## C3H5NO2SZn (P212121), N and O on each other's sites, charge: 0
ML-r2SCAN+rVV10 results
energy cost of swapping two nearby atoms: 0.83 eV

## Ru2AlB (P4/mmm), Al and B on each other's sites, charge: 0
ML-r2SCAN meta-GGA results
energy cost of swapping two nearby atoms: 1.72 eV

## SrNi (Cmcm), Sr–Ni antisite pair, charge: 0
ML-r2SCAN meta-GGA results
energy cost of swapping two nearby atoms: 3.37 eV

## ScAlO3 (Pnma), Al and Sc on each other's sites, charge: 0
ML-r2SCAN meta-GGA results
energy cost of swapping two nearby atoms: 2.32 eV

## FePd9Au2 (P4/mmm), Fe–Pd antisite pair, charge: 0
ML-r2SCAN meta-GGA results
energy cost of swapping two nearby atoms: 0.20 eV

## Pd3Ni20B6 (Fm-3m), Pd–Ni antisite pair, charge: 0
ML-r2SCAN meta-GGA results
energy cost of swapping two nearby atoms: 0.14 eV

## Li2FeS4 (Fd-3m), Fe–Li antisite pair, charge: 0
ML-r2SCAN meta-GGA results
energy cost of swapping two nearby atoms: 0.96 eV

## zirconium monoxide (P-6m2), O–Zr antisite pair, charge: 0
ML-r2SCAN meta-GGA results
energy cost of swapping two nearby atoms: 9.59 eV

## Ac2S (P63/mmc), Ac and S on each other's sites, charge: 0
ML-r2SCAN meta-GGA results
energy cost of swapping two nearby atoms: 4.92 eV

## Au2ZnSiS4 (Pmn21), Au–Zn antisite pair, charge: 0
ML-r2SCAN meta-GGA results
energy cost of swapping two nearby atoms: 0.44 eV

## C14H13Br5OZn (Cm), Br–O antisite pair, charge: 0
ML-r2SCAN+rVV10 results
energy cost of swapping two nearby atoms: 2.72 eV

## Cs3AsTe3 (P213), As–Te antisite pair, charge: 0
ML-r2SCAN+rVV10 results
energy cost of swapping two nearby atoms: 1.06 eV